# Learned estimates of DFT results for known or invented materials (not simulated directly)

Compound, Space group, Method, Remark, Top optical phonon [cm⁻¹]
C2FKO6Pb2, P6_3/mmc, ML-r2SCAN+rVV10, without LO-TO splitting, 1474
AgNi2TaS4, P-42m, ML-r²SCAN, without LO-TO splitting, 415
AgK7O16Pb4Zn4, Pc, ML-r²SCAN, without LO-TO splitting, 607
CeF6LiTl2, I-4m2, ML-r2SCAN+U, without LO-TO splitting, 444
CoGa8, I4/mmm, ML-r²SCAN, without LO-TO splitting, 208
Ba6Pd2S, P21/c, ML-r²SCAN, without LO-TO splitting, 163
ordered GaAs0.875P0.125, F-43m, ML-r²SCAN, without LO-TO splitting, 326
BGaO6Sn2, P-1, ML-r2SCAN+rVV10, without LO-TO splitting, 1339
AgAlScY, F-43m, ML-r²SCAN, without LO-TO splitting, 231
CSnV3, Cmcm, ML-r²SCAN, without LO-TO splitting, 703
Ba6Nb2O30Rh5Sr4V3, I4/m, ML-r2SCAN+U, without LO-TO splitting, 843
H27Au14C28I3Cl6, P-1, ML-r2SCAN+rVV10, without LO-TO splitting, 3042